Machine-learning estimates, not calculations

Crystal & Theory & W$_{sep}$ [J/m^2] \\
\hline
I-43d Sc4C3(100) on Fm-3m KCl(100) & ML-predicted r2SCAN+rVV10 & 0.46 \\
tetragonal NbP(101) with a hexagonal Lu(0001) overlayer & ML-predicted r2SCAN+rVV10 & 4.32 \\